Estimates for ideal, clean interfaces

film of tetragonal WB(112) on rutile RuO2(110) / ML-predicted r2SCAN+rVV10 / work of separation: 2.78 J/m²
film of orthorhombic HfGeTe4(010) on orthorhombic La2TiO5(100) / ML-predicted r2SCAN+rVV10 / work of separation: 0.52 J/m²